Machine-learning estimates.

[ML-r2SCAN] Ba2CuSi4B2O14 (No. 121): Debye temperature ΘD based on the mean phonon frequency ⟨ω⟩ = 981 K
[ML-r2SCAN] Sr3LaInO6 (No. 167): Debye temperature ΘD based on the mean phonon frequency ⟨ω⟩ = 471 K
[ML-r2SCAN] LaNi2AsN (No. 63): Debye temperature ΘD based on the mean phonon frequency ⟨ω⟩ = 400 K
[ML-r2SCAN+U] FeAsO4 (No. 13): Debye temperature ΘD based on the mean phonon frequency ⟨ω⟩ = 810 K
[ML-r2SCAN+rVV10] Ge2SiS6 (No. 15): Debye temperature ΘD based on the mean phonon frequency ⟨ω⟩ = 488 K
[ML-r2SCAN] MgTaO3F (No. 2): Debye temperature ΘD based on the mean phonon frequency ⟨ω⟩ = 711 K
[ML-r2SCAN] Mn3InN (Pm-3m): Debye temperature ΘD based on the mean phonon frequency ⟨ω⟩ = 441 K
[ML-r2SCAN+rVV10] Mn5Hg4Ge6Se20 (No. 9): Debye temperature ΘD based on the mean phonon frequency ⟨ω⟩ = 269 K